These calculated values have been blurred a little, so none is exact

approximate HSE06 run on α-Al2O3, Cl_O-Si_Al pair finished: E(0/-1) − E_VBM = 7.11 eV
approximate HSE06 run on silicon, Al_Si substitution paired with gold on the silicon site finished: transition level above valence band (-1/-2) = 0.69 eV
approximate HSE06 run on zinc-blende GaAs, H atom at an interstitial site beside Se replacing an As atom finished: +2/0 transition level relative to the CBM (downward) = 0.91 eV
approximate r2SCAN run on GaN (P63mc), migration of interstitial O, wurtzite, charge 0 finished: long-range migration barrier (within the (0 0 1) plane) = 1.6 eV
approximate HSE06 run on 4H-SiC, vacancy left by a missing Si atom paired with Ga on the Si sublattice at nearest-neighbour distance (remark: Ga_Si–v_Si(-4) may not be converged; Ga_Si–v_Si can rearrange into a lower defect) finished: location of ε(-3/-4) above the valence band edge = 3.05 eV
approximate HSE06 run on 2H-AlN, one N atom in an interstitial position immediately neighbouring Y occupying one Al site finished: stabilization energy of the pair in Y_Al(+1) + N_i(+2) → Y_Al–N_i(+3) = 0.32 eV
approximate HSE06 run on monoclinic HfO2, complex of substitutional silicon on the hafnium sublattice and silicon at a hafnium site (remark: some electrons of Si_Hf–Si_Hf(-4) may be the host's own; Si_Hf–Si_Hf(-4) may not be converged) finished: depth of the -2/-4 level below the CBM = -0.16 eV
approximate HSE06 run on Hf0.5Zr0.5O2 in hafnia's polar orthorhombic form, with Hf and Zr in alternate (001) planes, lanthanum in place of one zirconium atom next to strontium on the hafnium site (remark: the host may rearrange around La_Zr–Sr_Hf(+2); the host may rearrange around La_Zr–Sr_Hf(+1)) finished: thermodynamic +2/+1 level above the valence band = 0.34 eV
approximate HSE06 run on zinc-blende GaSb (F-43m), zinc on the gallium site beside a gallium atom occupying an antimony site (remark: Ga_Sb(0) may not be converged) finished: binding energy (positive if they attract) (Ga_Sb(0) + Zn_Ga(-1) → Ga_Sb–Zn_Ga(-1)) = 0.78 eV
approximate HSE06 run on wurtzite ZnO, nearest-neighbour configuration of substitutional Cu on the Zn site and one Zn atom in an interstitial position finished: binding energy with the Fermi level at mid-gap = 1.13 eV
approximate HSE06 run on bixbyite In2O3, Mg-on-In substitution with substitutional Al on the In site as its nearest neighbour (remark: the host may rearrange around Al_In–Mg_In(+1); the host may rearrange around Al_In–Mg_In(+2)) finished: +2/+1 thermodynamic level (from VBM) = 0.11 eV
approximate HSE06 run on zinc-blende ZnSe, Li in place of one Zn atom next to a missing Zn atom (remark: Li_Zn–v_Zn can rearrange into a lower defect) finished: binding energy associated with Li_Zn(-1) + v_Zn(-2) → Li_Zn–v_Zn(-3) = -1.25 eV
approximate HSE06 run on α-quartz SiO2, H_i interstitial beside an extra, interstitial F atom (remark: F_i can rearrange into a lower defect) finished: binding energy in the neutral charge state = 6.1 eV
approximate HSE06 run on monoclinic Ga2O3, Fe_Ga-H_i pair finished: transition level for +2/+1 relative to the VBM = 0.4 eV
approximate HSE06 run on monoclinic ZrO2 (P21/c), scandium replacing a zirconium atom finished: transition level above valence band (0/-1) = 0.79 eV
approximate r2SCAN run on ZrN, S_N bound to a nearest-neighbour N vacancy, rock-salt finished: diffusion barrier (in all three dimensions) = 3.9 eV